Estimates for ideal, clean interfaces

Crystal	Functional	Remark	Work of separation [J/m²]
Yb (111)/CsPbF3 (110) interface	ML-predicted r²SCAN+rVV10	this method failed a lab check: work of separation	1.18
Pm-3m K3OI(100) on P63/mmc BN(0001)	ML-predicted r²SCAN+rVV10	-	0.33
Ru2Si (010)/triclinic HfZrO4 (001) [baddeleyite (001)] interface	ML-predicted r²SCAN+rVV10	this method failed a lab check: work of separation	1.7
MgCu2 (110)/Ag (111) interface	ML-predicted r²SCAN+rVV10	-	2.28
Ag (111)/Co2MnSi (111) interface	ML-predicted r²SCAN+rVV10	-	2.66
ZrTe (10-10)/HoNiSb (110) interface	ML-predicted r²SCAN+rVV10	this method failed a lab check: work of separation	1.01
Fm-3m CoSi2(111) on I4/mcm Fe2B(101)	ML-predicted r²SCAN+rVV10	-	3.97
BaSO4 (100) (baryte type) covered by Sn (100)	ML-predicted r²SCAN+rVV10	this method failed a lab check: a work of adhesion's change between two substrates	0.37
VB (010)/KErTe2 (0001) interface	ML-predicted r²SCAN+rVV10	this method failed a lab check: work of separation	0.44
Cs (100)/NbRuSb (100) interface	ML-predicted r²SCAN+rVV10	this method failed a lab check: work of separation	1.11
Cd2GeAs4 (100)/Cu2CdSiS4 (010) interface	ML-predicted r²SCAN+rVV10	-	0.62
TiGe2 (111)/ErAs (100) interface	ML-predicted r²SCAN+rVV10	-	1.08
Co2Si (101)/Pb (111) interface	ML-predicted r²SCAN+rVV10	-	2.41
YN (100)/cubic C (100) interface	ML-predicted r²SCAN+rVV10	-	1.83
TiO2-terminated SrTiO3 (001) (cubic perovskite type) covered by Ba (110)	ML-predicted r²SCAN+rVV10	this method failed a lab check: a work of adhesion's change between two substrates	2.01
NdCd (110)/TiN (100) interface	ML-predicted r²SCAN+rVV10	-	1.51
P63/mmc Co(0001) on P-6m2 MoP(10-11)	ML-predicted r²SCAN+rVV10	-	4.07
NbAu2 (11-20)/InP (100) interface	ML-predicted r²SCAN+rVV10	this method failed a lab check: work of separation	2.87
Fm-3m Al(100) on Pm-3m YPt3(100)	ML-predicted r²SCAN+rVV10	-	5.47
Ta3B2 (111)/AuSn (10-10) interface	ML-predicted r²SCAN+rVV10	-	3.09
CuZn(110) on PdCoO2(01−12) (delafossite structure)	ML-predicted r²SCAN+rVV10	this method has passed no lab check, and failed one on pairs that react	2.24
Al-terminated Ta2AlC (0001) (211 MAX type) covered by Ce (111)	ML-predicted r²SCAN+rVV10	this method has passed no lab check, and failed one on pairs that react	2.8
NbTe2 (20-1)/Mo2GaC (0001) interface	ML-predicted r²SCAN+rVV10	-	2.21
LiGa (111)/Cs2SnCl6 (111) interface	ML-predicted r²SCAN+rVV10	this method failed a lab check: work of separation	1.13
Fd-3m ZrMo2(111) on Fm-3m NdSb(100)	ML-predicted r²SCAN+rVV10	-	2.57
TiRe (100)/V8N (110) interface	ML-predicted r²SCAN+rVV10	-	7.42
Pd3B (001)/Ti5Si3 (10-11) interface	ML-predicted r²SCAN+rVV10	-	3.67
Mo2B (001)/InBi (001) interface	ML-predicted r²SCAN+rVV10	-	2.27
Fm-3m TaN(100) on P4/nmm CaHI(001)	ML-predicted r²SCAN+rVV10	this method failed a lab check: work of separation	0.43
CoSi2 (110)/FeAs2 (010) interface	ML-predicted r²SCAN+rVV10	this method failed a lab check: work of separation	2.38
Pca21 HfO2(210) on R-3 ZnSnF6(01-12)	ML-predicted r²SCAN+rVV10	-	1.21
Ga(010) on GeO2(0001) (quartz structure)	ML-predicted r²SCAN+rVV10	this method failed a lab check: a work of adhesion's change between two substrates	0.3